Machine-learning estimates, not calculations

tetragonal CrO2 (101)/D0a TaNi3 (001) by surrogate r2SCAN+rVV10 → work of separation 3.05 J/m²
monoclinic ScTaO4 (110)/chalcopyrite CuBS2 (101) by surrogate r2SCAN+rVV10 → work of separation 0.83 J/m²
Ca (111)/NaCl (001) by surrogate r2SCAN+rVV10 (remark: this method failed a lab check: a work of adhesion's change between two substrates) → work of separation 0.23 J/m²
Y (0001)/TiB (101) by surrogate r2SCAN+rVV10 (remark: this method has passed no lab check, and failed one on pairs that react) → work of separation 3.28 J/m²